Estimates, from a fitted model

# ML-estimated thermal conductivity [W/(m K)]; ML-estimated formation enthalpy per atom [eV/atom]; ML-estimated melting point [kelvin]; ML-estimated incompressibility [GPa]
TaLi3S4: 2.3 -1.3 1100 22.1
Pr1.72Sr0.28MgIrO6: 3.1 -2.7 1900 156
B2Se3 (P21/c, no. 14): 8 -0.23 750 16.7
ScBSe3: 3.8 -1.0 1300 43.5
AgSn0.68Bi0.32Se2: 0.36 -0.31 930 55
H4WCl2O4: 1.6 -1.3 440 16.3
YMnSeO: 3.2 -2.3 1900 77
Cu6Cr4Mn2Ge3S17: 1.6 -0.67 1200 71